At the ML-r²SCAN level, a neutral Te vacancy in Cu2ZnGeTe4 (space group Pmn21) (Te-rich) shows a defect formation energy of 1.94 eV. According to ML-r²SCAN, a neutral vacant Ni site in Ni₂Rh₅Al₈ (space group R3̄m, No. 166) (under nickel-rich conditions) has a defect formation energy of 0.83 eV.